Machine-learning estimates, not calculations

Formula & Method & Remark & Interfacial work of separation [J/m²] \\
\hline
SiO$_2$ (100) [I-42d] with an AcH$_2$ (110) [Fm-3m] overlayer & ML-r2SCAN+rVV10 & this method failed a lab check: work of separation & 2.27 \\
Pm-3m Cu3Au(111) on P63/mmc Ti3AlC2(0001) & ML-r2SCAN+rVV10 & - & 4.04 \\
K (110) coating on Li$_3$PO$_4$ (010) & ML-r2SCAN+rVV10 & this method failed a lab check: a work of adhesion's change between two substrates & 0.37 \\
I4/m Ti5Te4(110) on Fm-3m Rh(100) & ML-r2SCAN+rVV10 & - & 2.74 \\